Machine-learning estimates, not calculations

## polar orthorhombic HfO2 (space group Pca21), complex of Sn substituting for Hf and C on the Hf sublattice at nearest-neighbour separation
estimated HSE06 results
complex binding energy, C_Hf(-2) + Sn_Hf(-2) → C_Hf–Sn_Hf(-4): 0.76 eV

## 4H-SiC, B on Si's site next to interstitial K
surrogate HSE06 results
charge-neutral pair binding energy: 3.78 eV

## α-quartz SiO2 (space group P3221), complex of interstitial Li and a Li interstitial
estimated HSE06 results
binding energy of the pair in charge state 0: 2.42 eV

## alpha-Al2O3, Fe_Al-K_i pair
estimated HSE06 results
fixed-charge binding energy (q = +2): -0.17 eV

## hexagonal GaN, complex of substitutional beryllium on the gallium sublattice and nitrogen on the gallium site
ML-estimated HSE06 results
energy lowering upon pairing, Be_Ga(-1) + N_Ga(0) → Be_Ga–N_Ga(-1): 0.35 eV

## monoclinic ZrO2 (space group P21/c), Ta at a site normally held by Zr adjacent to the Ta_Zr substitutional defect
ML-estimated HSE06 results
association energy for Ta_Zr(+1) + Ta_Zr(+1) → Ta_Zr–Ta_Zr(+2): -0.11 eV

## HfZrO4 (space group Pc), Ga substituting for O paired with substitutional Ti on the Hf sublattice, an ordered alloy
ML-estimated HSE06 results
energy gain upon Ga_O(+3) + Ti_Hf(0) → Ga_O–Ti_Hf(+3): 1.37 eV

## rutile SnO2, B on Sn's site next to Ga on Sn's site
ML-estimated HSE06 results
energy released by the reaction B_Sn(-1) + Ga_Sn(-1) → B_Sn–Ga_Sn(-2): -0.24 eV